# ML estimates for real and hypothetical materials (not calculations)

We ran ML-r²SCAN on rhombohedral RbBe2(BO3)F2 (R32, #155) and found that its Fröhlich electron-phonon coupling parameter for holes is 9.0.
When hexagonal YScO3 (P63/mmc, #194) is calculated with ML-r²SCAN, the longitudinal elastic wave velocity (vl) is 7.71 km/s.
We ran ML-r²SCAN+rVV10 on a RuAl(110)/TeO2(100) stack (remark: this method failed a lab check) and found that its contact angle (CA) is 118 deg.
When triclinic C16H17FO (P-1, #2) is calculated with ML-r²SCAN+rVV10 shifted to the HSE06 gap, the ideal solar conversion efficiency of a 0.5 micron thick PV cell without phonon-assisted absorption is 0.1 %.
When hexagonal SmCoTe (P63/mmc, #194) is calculated with ML-r²SCAN+rVV10, the elastic constant C33 is 108 GPa.
We ran ML-r²SCAN+rVV10 with HSE06 band edges on C on Sb's site in RbSb2 (C2/m) (in the growth that favours it most) (remark: further charges may be stable) and found that its formation energy in the +1 charge state with the Fermi level at the valence band maximum is 3.64 eV.
When orthorhombic Ca17Sn16Ge2 (Cmmm, #65) is calculated with ML-r²SCAN, the color coordinate L* is 76.2.
We ran ML-r²SCAN on Ag2CuSiS4 (I-4) and found that its maximum plasma energy ħω_p is 1.97 eV.